Surrogate-model predictions

Within ML-estimated r2SCAN+rVV10, anti-ThCr2Si2-type La2BiO2(101) deposited on CsCl-type PrCd(100) is found to have a W_sep of 2.02 J/m^2.
Within ML-estimated r2SCAN+rVV10, body-centered tetragonal In(101) deposited on orthorhombic SrRuO3(010) is found to have a W_sep of 1.66 J/m^2.
orthorhombic LaRh(010) deposited on cubic Rb2TeCl6(110) was studied in ML-estimated r2SCAN+rVV10 (remark: this method failed a lab check: work of separation), where its W_sep equals 1.78 J/m^2.
orthorhombic W2C(101) deposited on bcc Na(110) was studied in ML-estimated r2SCAN+rVV10, where its W_sep equals 1.56 J/m^2.
Within ML-estimated r2SCAN+rVV10, I41/a BaWO4(001) on P4/nmm NdSF(001) is found to have a W_sep of 0.99 J/m^2.
Within ML-estimated r2SCAN+rVV10, B2 VTc(110) deposited on antifluorite Na2Te(110) (remark: this method failed a lab check: work of separation) is found to have a W_sep of 1.21 J/m^2.
P6/mmm FeSn(20-21) on I4/mmm Bi2O2Se(112) was studied in ML-estimated r2SCAN+rVV10 (remark: this method failed a lab check: work of separation), where its W_sep equals 0.95 J/m^2.
hexagonal Hf(10-10) deposited on orthorhombic ScGe2(021) was studied in ML-estimated r2SCAN+rVV10, where its W_sep equals 3.36 J/m^2.
fcc Rh(100) deposited on hexagonal BN(0001) was studied in ML-estimated r2SCAN+rVV10 (remark: this method failed a lab check: work of separation), where its W_sep equals 0.78 J/m^2.
α-Pa(101) deposited on orthorhombic Nb2B3(010) was studied in ML-estimated r2SCAN+rVV10, where its W_sep equals 4.42 J/m^2.
Within ML-estimated r2SCAN+rVV10, cubic Ir(110) deposited on monoclinic Ba2Bi2O5(100) (remark: this method failed a lab check: work of separation) is found to have a W_sep of 1.76 J/m^2.
orthorhombic Sr2Ge(010) deposited on trigonal GaPO4(0001) was studied in ML-estimated r2SCAN+rVV10, where its W_sep equals 2.79 J/m^2.
Within ML-estimated r2SCAN+rVV10, orthorhombic Y3Ge4(001) deposited on trigonal TiSe2(0001) is found to have a W_sep of 1.2 J/m^2.
hexagonal TaSi2(10-10) deposited on hexagonal V2AlC(0001) was studied in ML-estimated r2SCAN+rVV10, where its W_sep equals 4.55 J/m^2.
TaN(10-10) (P-6m2) deposited on rhombohedral CuAlO2(01-12) was studied in ML-estimated r2SCAN+rVV10 (remark: this method failed a lab check: work of separation), where its W_sep equals 2.07 J/m^2.
Within ML-estimated r2SCAN+rVV10, hexagonal Ru(0001) deposited on cubic GeTe(111) (remark: this method failed a lab check: work of separation) is found to have a W_sep of 2.68 J/m^2.
hexagonal PdTe(10-11) deposited on cubic Co2MnGa(111) was studied in ML-estimated r2SCAN+rVV10, where its W_sep equals 2.83 J/m^2.
tetragonal FeNi(001) deposited on orthorhombic Nb2C(100) was studied in ML-estimated r2SCAN+rVV10, where its W_sep equals 3.59 J/m^2.
Within ML-estimated r2SCAN+rVV10, CuAu(101) on HfN(001) (rock salt structure) (remark: this method has passed no lab check, and failed one on pairs that react) is found to have a W_sep of 2.74 J/m^2.
Within ML-estimated r2SCAN+rVV10, bcc Ta(111) deposited on tetragonal WSi2(001) is found to have a W_sep of 4.88 J/m^2.
Ba(110) on MgWO4(−111) (wolframite structure) was studied in ML-estimated r2SCAN+rVV10 (remark: this method failed a lab check: a work of adhesion's change between two substrates), where its W_sep equals 1.33 J/m^2.
zinc-blende AlSb(111)B deposited on trigonal AlPO4(0001) was studied in ML-estimated r2SCAN+rVV10, where its W_sep equals 0.75 J/m^2.
Within ML-estimated r2SCAN+rVV10, trigonal SrMg2N2(0001) deposited on orthorhombic PdF4(100) is found to have a W_sep of 4.56 J/m^2.
tetragonal TiSb2(112) deposited on hexagonal WN(0001) was studied in ML-estimated r2SCAN+rVV10, where its W_sep equals 3.67 J/m^2.
Within ML-estimated r2SCAN+rVV10, P-3m1 Ge2As2Te5(0001) on I41/amd TbPO4(100) is found to have a W_sep of 0.3 J/m^2.
Within ML-estimated r2SCAN+rVV10, tetragonal MoSi2(101) deposited on trigonal MgAl2C2(0001) (remark: this method failed a lab check: work of separation) is found to have a W_sep of 2 J/m^2.
TiAl(101) on Al-ended Ti3AlC2(0001) (312 MAX structure) was studied in ML-estimated r2SCAN+rVV10 (remark: this method has passed no lab check, and failed one on pairs that react), where its W_sep equals 3.16 J/m^2.
Within ML-estimated r2SCAN+rVV10, Cmcm NbB(001) on I-4 BPO4(100) (remark: this method failed a lab check: work of separation) is found to have a W_sep of 0.96 J/m^2.
orthorhombic RuB2(100) deposited on body-centered tetragonal In(110) was studied in ML-estimated r2SCAN+rVV10, where its W_sep equals 2.03 J/m^2.
hexagonal Ho(10-10) deposited on fcc Al(110) was studied in ML-estimated r2SCAN+rVV10, where its W_sep equals 2.69 J/m^2.
Within ML-estimated r2SCAN+rVV10, Pu2C3-type Y2C3(110) deposited on tetragonal Pr2O2Te(103) (remark: this method failed a lab check: work of separation) is found to have a W_sep of 1.38 J/m^2.
Within ML-estimated r2SCAN+rVV10, fcc Co(111) deposited on rhombohedral Bi2Te3(0001) (remark: this method failed a lab check: work of separation) is found to have a W_sep of 1.29 J/m^2.